# Learned estimates of DFT results for materials that may not exist

Formula  Symmetry  Case  Method  Remark  Result
Sc3Ti4ZnSn4Rh12  P1  -  ML-r²SCAN  -  E_form -0.83 eV/atom
Fm-3m SrF2(111) on Cmc21 BaMgF4(010)  -  -  ML-r2SCAN+rVV10  this method failed a lab check  W_sep 0.58 J/m²
Sr₂GaSbN₄  Pmn2₁  -  ML-r²SCAN  -  r2SCAN electronic dielectric constant 5.72
amorphous Sc52Ga40P8 oxide  -  -  ML-r2SCAN+rVV10  a learned potential made the glass  volumetric mass density 4.20 g cm⁻³
hafnium diphosphide  P4/nmm  -  ML-r²SCAN  -  plasma frequency 5.52 eV
Bi₂SeF₄  R3̄m  (101̄1) facet  ML-r2SCAN+rVV10  -  IP 6.01 eV
Pt(001) on ZnTiO3(10−14) (ilmenite structure)  -  -  ML-r2SCAN+rVV10 with HSE06 band edges  -  Schottky barrier height for electrons 2.00 eV
Th₂AlCu₂  Cmcm  (101) facet  ML-GGA-PBEsol  -  WF 3.50 eV
calcium metagermanate garnet  -  Ge on the Ca site (Ge_Ca)  ML-r2SCAN with HSE06 band edges  further charges may be stable  (0/-) acceptor level above the valence band 4.45 eV
AlVO₂(OLi)₂  C2/m  (510) facet  ML-r2SCAN+rVV10  -  IP 3.08 eV
CuSbOSe  Aem2  (100) facet  ML-RPBE  -  DFT-RPBE CO adsorption energy -0.47 eV
Gd₂B₃SbBr₂O₈  P1̄  -  ML-r²SCAN  -  CBM effective mass 12.9 m₀
BiGaTeS₆  P312  -  ML-HSE  -  high-frequency dielectric constant 10.1
Au₉SbAs₂O₁₂  I4̄2m  -  ML-r²SCAN  without LO-TO splitting  highest phonon wavenumber at q = 0 (without LO–TO splitting) 824 1/cm
CeU₄O₁₀  R3̄m  at 300 K  ML-r2SCAN+U  -  κ_L (isotopically pure) 7.6 W m⁻¹ K⁻¹
La5Pt2Ga  I4/mcm  -  ML-r²SCAN  -  E_form -0.84 eV/atom
Cu  Fm-3m  dilute Al solute  ML-r²SCAN  -  dissolution energy from the elemental solute -0.76 eV
Cs₄SrH₆  R3̄c  -  ML-r2SCAN+rVV10  -  CBM effective mass 0.80 m₀
AgAlO2  Pna21  Li on Al's site  ML-HSE  further charges may be stable  (0/-) acceptor level above the valence band 0.74 eV
Re (0001)–NaF (110) interface  -  -  ML-r2SCAN+rVV10 with HSE06 band edges  -  Schottky barrier height for electrons 3.28 eV
C₁₅H₁₄O₇  C2  -  ML-r²SCAN  -  CBM effective mass 8.0 m₀
BiPtF₇  P2₁/c  (010) facet  ML-r²SCAN  -  IP 8.72 eV
FeCo (110)/SrTiO₃ (100) interface  -  -  ML-r2SCAN+rVV10 with HSE06 band edges  this method failed a lab check  Schottky barrier height for electrons 0.38 eV
Cu₃Mn₄S₈  Cm  (112̄) facet  ML-RPBE  -  adsorption energy of atomic hydrogen at the GGA-RPBE level -0.12 eV